Values estimated by a neural network for real and hypothetical materials (not simulated directly)

Zn6Ga2MoRu2 (Amm2)
functional: ML-r2SCAN
interband ε2 (1 eV): 23.4

Nb4Cr4GeB2N (P4/mcc)
functional: ML-r2SCAN
interband ε2 (1 eV): 40.0

Nb2CuGa2 (P4/mbm)
functional: ML-r2SCAN
interband ε2 (1 eV): 30.5

Zr2AlNiB14 (P6/mmm)
functional: ML-r2SCAN
interband ε2 (1 eV): 26.5